Estimates, from a fitted model

Table. ML-estimated lattice constant a [Å].
Cs0.96K0.04HF2 (I4/mcm) | 7.82
Ta3In (Pm-3n) | 5.396
Mn0.81Cd0.19CO3 (R-3c) | 5.316
HgSnCs2Se4 (I-42m) | 8.80
La2TbClO4 (P4/mmm) | 3.944
Si3Ni5 (P63/mcm) | 6.50
La10Ga5N4 (I4/mcm) | 6.37
GdTlTeS (R-3m) | 4.235
CuGa0.6In0.4Te2 (I-42d) | 6.158
GdRh0.6Pd2.4B (Pm-3m) | 4.703
Ti0.9Nb0.1N (Fm-3m) | 4.633
Rh0.96Ta0.04 (Fm-3m) | 5.182
Ca6Ge5Mo (P63/mcm) | 8.75
Fe0.12OZn0.88 (Fm-3m) | 4.676
SnCrSe3 (R-3) | 6.79
RhCN2 (P63/mmc) | 3.107